Estimated by a model fitted to DFT

compound  symmetry  system  method  remark  result
monoclinic HfO₂  -  complex formed by a B-on-Hf substitution and a Mg-on-Hf substitution (B_Hf–Mg_Hf)  surrogate HSE06  -  binding energy (positive if they attract) (B_Hf(-1) + Mg_Hf(0) → B_Hf–Mg_Hf(-1)) 1.28 eV
θ-Al2O3  C2/m  C on O's site next to In on Al's site  ML-predicted HSE06  shallow levels aren't counted  transition level above valence band (+2/0) 2.33 eV